HgIn4Te3 (P2_1/m, No. 11) | ML-r2SCAN+rVV10 | ε2^inter(1.5 eV) 27.6